Machine-learned estimates follow: all values approximate what the named method would give, and none is a calculation or measurement. Some random noise has been added.

ML-predicted r2SCAN predicts the segregation energy per atom (most stable interface position minus a position inside the semiconductor) for substitutional Sb on the Si site at the interface between W and Si(001) (remark: an idealized interface) to be -1.0 eV.
For a system consisting of W at an interstitial site paired with Pt at an interstitial site at nearest-neighbour distance in SiGe (F-43m), the ML-predicted HSE06 complex binding energy (sum of the two neutral formation energies minus that of the neutral pair) is 0.83 eV.
We report the ML-predicted HSE06 pair stabilization energy (energy saved by combining two neutral defects into a neutral complex) for the O_Si substitutional defect in the first coordination shell of Sc on a host lattice site in silicon as about 3.3 eV.
Here the relaxed work of separation for In2O3(110) (bixbyite structure) coated with Rh(001), with N at 0.95 monolayer coverage at the boundary (remark: this method failed a lab check: a work of adhesion's change between two substrates) is given by ML-predicted r2SCAN+rVV10 as about 0.4 J/m².
In ML-predicted HSE06, the defect-pair binding energy (all species neutral, positive for attraction) associated with a defect pair in tetragonal SrTiO3 with one Cl atom in an interstitial position next to one Y atom in place of a host Ti atom is 0.82 eV.
When the CuZn(110)-on-A-type sesquioxide-type La2O3(0001) interface carrying 11.8 atoms of Mn per square nanometre (remark: this method failed a lab check: a work of adhesion's change between two substrates) is treated with ML-predicted r2SCAN+rVV10, the relaxed film-substrate work of separation is 1.9 J/m².
Q: What is the ML-predicted r2SCAN+rVV10 relaxed interfacial work of separation for Y(0001) in contact with polar orthorhombic hafnia-type HfO2(210) across an interface containing S impurities at 1.8e14 cm⁻² (remark: this method failed a lab check: a work of adhesion's change between two substrates)? A: about 2.1 J/m2.
The binding energy (neutral pair relative to its separate neutral parts, positive if bound) that ML-predicted HSE06 assigns to the W_i defect and the Y-on-Ti substitution side by side in tetragonal SrTiO3 is about 3.3 eV.
For the work of separation after relaxation of a film of CuAu(101) on MoB(112) (α-MoB structure) with F at a coverage of 0.42 ML at the interface (remark: not checked against measurements), ML-predicted r2SCAN yields 0.5 J/m².
Based on ML-predicted HSE06, the association energy (energy released on pairing, with all species neutral) for the 1NN complex of interstitial Cu with the Sb-on-F substitution in fluorite CaF2 is estimated at 4.4 eV.
In this work, the impurity-modified work of separation for TiN(001) in contact with HfSi(111) (FeB structure) across an interface containing 9.3 atoms/nm² of N (remark: not checked against measurements) at the ML-predicted r2SCAN level is 0.1 J/m2.
When TiN(001) on PtSi(011) (MnP structure) with an amount of H equivalent to 0.15 ML between them (remark: not checked against measurements) is treated with ML-predicted r2SCAN, the relaxed work of separation (cost per unit area of detaching the film, with the impurity on the more favourable face) is 0.60 J/m2.
For a complex of one vacancy and two Ga and two Be on adjoining lattice sites in Si (Fd-3m), the ML-predicted HSE06 cluster binding energy (isolated neutral vacancy and dopants minus the neutral cluster) is 5.5 eV.
Property: defect-pair binding energy (all species neutral, positive for attraction); system: a complex of Mn substituting for Si and Be at a site normally held by Ge at nearest-neighbour separation in SiGe; ML-predicted HSE06 value: about 0.4 eV.
ML-predicted r2SCAN puts the solute segregation energy (energy with the dopant at its preferred interface site less that with it in the semiconductor) for an extra Ru atom between lattice sites placed at the Ta-on-Si(110) interface (remark: an idealized interface) at -3.04 eV.
For the Ti interstitial next to one Mn atom in an interstitial position in LaAlO3, we find the ML-predicted HSE06 neutral-pair binding energy to be about 1.6 eV.
Q: What is the ML-predicted r2SCAN interfacial segregation energy (energy at the preferred interface site, taking the semiconductor interior as zero) for Mg at a site normally held by Si placed at the Sr5Ge3 (relaxed from COD 8101451)-on-Si(110) interface (remark: an idealized interface)? A: -2.9 eV.
Method: ML-predicted HSE06; property: pair dissociation energy (energy needed to split the neutral pair into isolated neutral defects); structure: the Si-on-Ce substitution and an interstitial vanadium atom side by side in fluorite CeO2; value: 3.1 eV.
